Q: What does an ML model of the study of a defect (r2SCAN+rVV10, against HSE06's band edges) give for substitutional Zr on the Al site in CdAl2PtN4 (Pc) (remark: further charges may be stable)?
A: The formation energy of the defect with the Fermi level at mid-gap, under growth conditions that favour it is 0.66 eV.

Q: What does ML-PBEsol + SOC give for HfSn (Fm-3m)?
A: The resistivity ρ at 300 K is 33.4 μΩ-cm.

Q: What does ML-r2SCAN+rVV10 on a learned potential's paths give for Te vacancy (V_Te) diffusion in Sc5Te6 (C2/m) (path: the easiest)?
A: The activation energy for migration is 1.92 eV.

Task: estimate the ML-r²SCAN result for MnTa8 (10-14) (R-3).
Answer: E_surf 2.75 J/m²

Task: estimate the ML-BEEF-vdW, on RPBE's structures result for the (010) surface of Sc3Al3Si2Ir4Au7 (Imm2).
Answer: energy of adsorption Ead of oxygen at the BEEF-vdW level 0.36 eV

Task: estimate the ML-r²SCAN result for PaRu4Ga2As10 (100) (C2/m).
Answer: E_surf 1.07 J/m²

Q: What does ML-r2SCANh give for ScBi23Si2O40 (P1)?
A: The predicted band gap is 3.55 eV.

Task: estimate the ML-r2SCAN+rVV10 result for NaHoS2 (10-11) (R-3m) (from the bulk band edges) (remark: 4f levels left out).
Answer: IP 5.40 eV

Q: What does ML-r2SCAN+rVV10 with HSE06 band edges give for monoclinic As2Te3(201)/cubic SiC2N4(100)?
A: The ΔEv (As2Te3 relative to SiC2N4) is 1.93 eV.

Task: estimate the ML-HSE06 result for RbBaP3O9·3H2O (P-1).
Answer: predicted band gap 7.22 eV

Q: What does ML-r2SCAN+rVV10 give for As2PRu3O3 (P-1)?
A: The predicted band gap is 0.00 eV.

Q: What does ML-r²SCAN give for Y3Fe2Zn9 (Immm)?
A: The E_f is -0.25 eV/atom.

Task: estimate the ML-r²SCAN result for TbTiGe3 (Cmmm).
Answer: resistivity ρ at 300 K 56 μΩ-cm

Q: What does ML-r²SCAN give for AgSO4 (I-4)?
A: The valence-band hole effective mass is 3.8 m0.

Task: estimate the ML-r²SCAN result for non-crystalline Sn44Te45Sb11 (remark: a learned potential made the glass).
Answer: static relative permittivity εr 41.4

Q: What does ML-GW (G0W0 from r2SCAN) give for Cs8Ra3V6O8F28 (Pmm2)?
A: The predicted band gap is 6.81 eV.

Q: What does ML-r²SCAN give for Hf2Zn3W4 (I4/mmm)?
A: The resistivity ρ at 300 K is 24.6 μΩ-cm.

Q: What does ML-r²SCAN give for amorphous W52Ir39Au9 (remark: a learned potential made the glass)?
A: The mass density ρm is 16.58 g/cm3.

Task: estimate the ML-r2SCAN with HSE06 band edges result for Re on Cu's site in CuO (Fm-3m) (in the growth that favours it most) (remark: further charges may be stable).
Answer: ΔHf (EF = E_VBM + Eg/2) 2.74 eV

Q: What does ML-HSE06 give for CaTaNF4 (C2/c)?
A: The predicted band gap is 4.76 eV.

Q: What does ML-r²SCAN give for the (10-10) surface of FeIrZn (P63/mmc)?
A: The WF is 4.55 eV.

Q: What does ML-r2SCAN, quasi-harmonic to first order give for YThCoC2 (I4mm)?
A: The mean linear thermal expansion coefficient at 300 K from r2SCAN is 6.3 ppm/K.

Q: What does ML-r²SCAN give for a neutral Sr vacancy in SrZn2Si2 (P4/nmm) (in the strontium-rich limit)?
A: The formation energy is 3.35 eV.

Q: What does ML-r²SCAN give for MnFe2Co3 (P4/mmm) (remark: without LO-TO splitting)?
A: The top zone-centre optical mode is 323 cm-1.